# Learned estimates of DFT results (not simulated directly)

Within ML-HSE06, the (11-2) surface of MnVF5 [C2/c] (from the bulk band edges) is found to have an E<sub>vac</sub> − E<sub>VBM</sub> of 7.33 eV.
Within ML-r2SCAN, the (010) surface plane of C<sub>8</sub>H<sub>6</sub>MoO<sub>3</sub> [P2<sub>1</sub>/c] (from the bulk band edges) is found to have an E<sub>vac</sub> − E<sub>VBM</sub> of 5.47 eV.